Surrogate-model predictions for known or invented materials (not calculations)

ML-r2SCAN on a learned potential's paths gives Rh vacancy (Va_{Rh}) diffusion in zirconium rhodium carbide Zr2Rh6C (Fm-3m, cubic) (path: the easiest) a migration barrier of 2.2 eV.

ML-DFT-r2SCAN predicts that (Hf0.57Si0.43)O2 glass (remark: a learned potential made the glass) has a static dielectric constant of 11.

ML-r2SCAN+rVV10 with HSE06 band edges predicts that monoclinic boron carbide (010) with a cubic lanthanum monoselenide (100) overlayer (remark: this method failed a lab check) has an electron barrier of 2.3 eV.

ML-DFT-HSE06 gives the scandium cobalt hafnium nitride ScCoHf2N4 (Cmcm, orthorhombic) an estimated band gap of 0.0 eV.